O40Pd8RuS15 (space group P1) by ML-HSE06+D3 => energy of formation -0.9 eV/atom
Pd/Ge (100) Schottky junction by ML-DFT (r2SCAN) => interface energy -2.5 J/m²
VSi2/Ga2AsP (001) Schottky junction by ML-DFT (r2SCAN) => interface energy 1.6 J/m²
AgCuZr2S4 (space group R3m) by ML-hybrid DFT (HSE06) => energy of formation -1.3 eV/atom
Al3Nb/a-Al2O3 interface by ML-DFT (r2SCAN) (remark: a learned potential made the glass) => unrelaxed work of separation 1.5 J/m²
Cu10O6Sr (space group P21/c) by ML-r²SCAN+U => energy of formation -0.8 eV/atom
Ga0.75In0.25As/Ga0.625In0.375As heterojunction on In0.375Ga0.625As(001) by ML-HSE06 + spin-orbit coupling (remark: this method failed a lab check) => electron barrier from the first layer into the second -0.1 eV
V2O5 (001)/Na2CeSb2 (0001) [P-3m1] by ML-r²SCAN+rVV10 with HSE06 band edges => valence offset (film less substrate) -2.3 eV